Estimated by a model fitted to DFT

Calculations on Cmcm YSi(010) on P-6m2 TaN(10-10) with ML-predicted r2SCAN+rVV10 yield a work of separation of 2.23 J m-2.
With ML-predicted r2SCAN+rVV10, we obtain for Ni2Ge(001) (Pnma)/AgCl(100) (Fm-3m) (remark: this method failed a lab check: work of separation) a work of separation of 1.7 J m-2.
With ML-predicted r2SCAN+rVV10, we obtain for Nb5Si3(100) (I4/mcm)/YCo5(10-10) (P6/mmm) a work of separation of 4.49 J m-2.
With ML-predicted r2SCAN+rVV10, we obtain for Ti6O(0001) (P-31c)/Tm2O2S(0001) (P-3m1) (remark: this method failed a lab check: work of separation) a work of separation of 2.9 J m-2.
Calculations on NbRu(111) (P4/mmm)/Pt2Ge(10-11) (P-62m) with ML-predicted r2SCAN+rVV10 yield a work of separation of 4.29 J m-2.
With ML-predicted r2SCAN+rVV10, we obtain for rock salt-structured ZrN(110) with a Fe(110) overlayer (remark: this method has passed no lab check, and failed one on pairs that react) a work of separation of 3.79 J m-2.
Calculations on V8N(110) (P4_2/mnm)/Cu2CdGeTe4(110) (I-42m) with ML-predicted r2SCAN+rVV10 (remark: this method failed a lab check: work of separation) yield a work of separation of 2.93 J m-2.
Calculations on Pm-3m LaMg(111) on P-3m1 CaMg2Bi2(10-11) with ML-predicted r2SCAN+rVV10 (remark: this method failed a lab check: work of separation) yield a work of separation of 1.17 J m-2.
Calculations on TiB(001) (Pnma)/YPt3(100) (Pm-3m) with ML-predicted r2SCAN+rVV10 yield a work of separation of 4.81 J m-2.
With ML-predicted r2SCAN+rVV10, we obtain for Ho(10-10) (P6_3/mmc)/Ti2AlN(0001) (P6_3/mmc) a work of separation of 3.26 J m-2.
With ML-predicted r2SCAN+rVV10, we obtain for Mg(0001) (P6_3/mmc)/RbLuO2(10-14) (R-3m) (remark: this method failed a lab check: work of separation) a work of separation of 0.42 J m-2.
With ML-predicted r2SCAN+rVV10, we obtain for P4/mmm TiAl(101) on R-3 ZnPdF6(0001) (remark: this method failed a lab check: work of separation) a work of separation of 6.01 J m-2.
With ML-predicted r2SCAN+rVV10, we obtain for Sc2O2S(0001) (P6_3/mmc)/PbSb2O6(11-20) (P-31m) a work of separation of 1.44 J m-2.
With ML-predicted r2SCAN+rVV10, we obtain for ScF3(100) (Pm-3m)/InP(110) (F-43m) a work of separation of 0.7 J m-2.
Calculations on IrSi(011) (Pnma)/ScSb(100) (Fm-3m) with ML-predicted r2SCAN+rVV10 yield a work of separation of 1.61 J m-2.
Calculations on Pm-3m VRh3(100) on I41/a CaWO4(001) with ML-predicted r2SCAN+rVV10 (remark: this method failed a lab check: work of separation) yield a work of separation of 1.99 J m-2.